Machine-learning estimates, not calculations

ML-predicted r²SCAN+rVV10 run on film of antifluorite Na2O(110) on cubic CdF2(110) finished: work of separation = 1.92 J m-2
ML-predicted r²SCAN+rVV10 run on film of hexagonal NbAu2(10-10) on tetragonal V3B2(110) finished: work of separation = 5.29 J m-2
ML-predicted r²SCAN+rVV10 run on film of hexagonal TaSi2(0001) on rhombohedral KSmS2(10-14) (remark: this method failed a lab check: work of separation) finished: work of separation = 1.15 J m-2
ML-predicted r²SCAN+rVV10 run on film of hexagonal C(0001) on cubic V3Si(111) finished: work of separation = 1.46 J m-2
ML-predicted r²SCAN+rVV10 run on film of monoclinic CuAl(11-2) on cubic LaMg2(110) finished: work of separation = 2.61 J m-2
ML-predicted r²SCAN+rVV10 run on film of orthorhombic ZrGe2(021) on rhombohedral RbSmSe2(0001) (remark: this method failed a lab check: work of separation) finished: work of separation = 0.35 J m-2
ML-predicted r²SCAN+rVV10 run on film of hexagonal ScTe(10-10) on cubic ZrRu(111) finished: work of separation = 2.39 J m-2
ML-predicted r²SCAN+rVV10 run on film of orthorhombic YGe3(010) on marcasite-type NiSb2(110) finished: work of separation = 2.48 J m-2
ML-predicted r²SCAN+rVV10 run on film of B2 YAg(100) on monoclinic TiS3(001) (remark: this method failed a lab check: work of separation) finished: work of separation = 3.9 J m-2
ML-predicted r²SCAN+rVV10 run on film of trigonal PtSe2(0001) on hexagonal InGaO3(10-12) (remark: this method failed a lab check: work of separation) finished: work of separation = 0.42 J m-2
ML-predicted r²SCAN+rVV10 run on film of hcp Lu(0001) on orthorhombic Ru2Si(001) finished: work of separation = 4.15 J m-2
ML-predicted r²SCAN+rVV10 run on film of orthorhombic FeAl3Si2(100) on orthorhombic CaAg(010) finished: work of separation = 1.69 J m-2
ML-predicted r²SCAN+rVV10 run on film of orthorhombic ScAlO3(100) on cubic ZnAl2O4(110) finished: work of separation = 1.84 J m-2
ML-predicted r²SCAN+rVV10 run on Fm-3m NaBr(100) on I4/mcm TlInTe2(110) finished: work of separation = 0.24 J m-2
ML-predicted r²SCAN+rVV10 run on P21212 Pd7Se4(010) on I41/a CaZnF4(001) (remark: this method failed a lab check: work of separation) finished: work of separation = 0.42 J m-2
ML-predicted r²SCAN+rVV10 run on R-3m B6As(01-12) on Fm-3m HfO2(111) finished: work of separation = 1.88 J m-2
ML-predicted r²SCAN+rVV10 run on film of trigonal TiTe2(0001) on tetragonal NbP(001) finished: work of separation = 2.11 J m-2
ML-predicted r²SCAN+rVV10 run on film of hexagonal Be(0001) on cubic Si(110) (remark: this method failed a lab check: work of separation) finished: work of separation = 2.32 J m-2
ML-predicted r²SCAN+rVV10 run on Ce(001) on α-MoB-structured MoB(112) (remark: this method has passed no lab check, and failed one on pairs that react) finished: work of separation = 3.42 J m-2
ML-predicted r²SCAN+rVV10 run on film of cubic CsHgF3(110) on tetragonal AlInP2(112) [zincblende (110)] finished: work of separation = 1.71 J m-2
ML-predicted r²SCAN+rVV10 run on Pb(111) on rhombohedral perovskite-structured LaAlO3(10−14) (remark: this method failed a lab check: a work of adhesion's change between two substrates) finished: work of separation = 0.5 J m-2
ML-predicted r²SCAN+rVV10 run on film of fcc Pt(100) on zinc-blende ZnTe(110) (remark: this method failed a lab check: work of separation) finished: work of separation = 2.17 J m-2
ML-predicted r²SCAN+rVV10 run on film of orthorhombic NbB(001) on B2 VTc(110) finished: work of separation = 4.77 J m-2
ML-predicted r²SCAN+rVV10 run on film of cubic VN(100) on tetragonal KN3(001) (remark: this method failed a lab check: work of separation) finished: work of separation = 0.74 J m-2